Surrogate-model predictions

Crystal & Method & Remark & Work of separation [J/m2] \\
\hline
Fd-3m LiZn(111) on P-62m Pt2Ge(10-10) & ML-predicted r²SCAN+rVV10 & - & 2.79 \\
Pd$_2$Si (10$\bar{1}$0)/HoTl (110) interface & ML-predicted r²SCAN+rVV10 & - & 2.72 \\
Sn (100)/Cu$_3$TaTe$_4$ (110) interface & ML-predicted r²SCAN+rVV10 & this method failed a lab check: work of separation & 0.69 \\
Pm-3m YPt3(110) on I4/mcm W5Si3(110) & ML-predicted r²SCAN+rVV10 & - & 4.65 \\
CuSe$_2$ (010)/Pt (111) interface & ML-predicted r²SCAN+rVV10 & - & 1.86 \\
Al (111)/monoclinic HfZrO$_4$ (001) [ferroelectric hafnia (100)] interface & ML-predicted r²SCAN+rVV10 & this method failed a lab check: work of separation & 1.18 \\
P-3m1 TiTe2(0001) on P21/m NbSe3(001) & ML-predicted r²SCAN+rVV10 & - & 0.31 \\
KNbO$_3$ (100)/AlP (100) interface & ML-predicted r²SCAN+rVV10 & - & 1.13 \\
tetragonal YSi$_2$ (101)/Pm (0001) interface & ML-predicted r²SCAN+rVV10 & - & 2.55 \\
PtIn$_2$ (110)/Pd (110) interface & ML-predicted r²SCAN+rVV10 & - & 3.15 \\
Ba$_3$SnO (110)/MoC (11$\bar{2}$0) interface & ML-predicted r²SCAN+rVV10 & - & 1.25 \\
Pbam Y4C5(100) on Fm-3m Rh(111) & ML-predicted r²SCAN+rVV10 & - & 2.52 \\
monoclinic HfZrO$_4$ (001) [ferroelectric hafnia (100)]/t-HfO$_2$ (001) interface & ML-predicted r²SCAN+rVV10 & - & 3.65 \\
Cs (100)/rhombohedral Ga$_2$O$_3$ (0001) interface & ML-predicted r²SCAN+rVV10 & this method failed a lab check: work of separation & 1.08 \\
Ta$_2$C (10$\bar{1}$0)/TlF (100) interface & ML-predicted r²SCAN+rVV10 & this method failed a lab check: work of separation & 1 \\
Ti$_8$C$_5$ (01$\bar{1}$2)/CaGa$_2$As$_2$ (11$\bar{2}$0) interface & ML-predicted r²SCAN+rVV10 & this method failed a lab check: work of separation & 2.23 \\
KAuO$_2$ (010)/NaCl (110) interface & ML-predicted r²SCAN+rVV10 & - & 0.24 \\
Pnma NiSi(011) on C2/m GaTe(20-1) & ML-predicted r²SCAN+rVV10 & this method failed a lab check: work of separation & 0.4 \\
Rh (001) coating on Li$_2$CO$_3$ (001) & ML-predicted r²SCAN+rVV10 & this method failed a lab check: a work of adhesion's change between two substrates & 0.69 \\
TaO$_2$ (100)/TaRu (110) interface & ML-predicted r²SCAN+rVV10 & - & 2.3 \\
Hf (10$\bar{1}$0)/TaRu (101) interface & ML-predicted r²SCAN+rVV10 & - & 4.37 \\
Li$_2$CN$_2$ (100)/SrAgP (10$\bar{1}$2) interface & ML-predicted r²SCAN+rVV10 & - & 0.51 \\
Cu (110)/HfH$_2$ (112) interface & ML-predicted r²SCAN+rVV10 & - & 2.54 \\
Ir (110)/PtP$_2$ (110) interface & ML-predicted r²SCAN+rVV10 & this method failed a lab check: work of separation & 3.94 \\